| crystal | space group | method | zero point energy [meV/atom] |
|---|---|---|---|
| InZrF5 | P2_1/c, No. 14 | ML-DFT-r2SCAN | 45.5 |
| ZnWTeO6 | P1 | ML-r²SCAN+rVV10 | 66.9 |
| Li4(OH)3F | Pm, No. 6 | ML-DFT-r2SCAN | 136 |
| TeAg | P4/nmm, No. 129 | ML-DFT-r2SCAN | 16.1 |
| MgSi(BO3)2 | R-3, No. 148 | ML-r²SCAN+U | 115 |
| Ca2MnSn3Te6 | C2/m, No. 12 | ML-r²SCAN+rVV10 | 17.8 |
| potassium lutetium sulfide | P6_3/mmc, No. 194 | ML-r²SCAN+rVV10 | 32.8 |
| CsTlCrCl6 | P312 | ML-r²SCAN+U | 27.4 |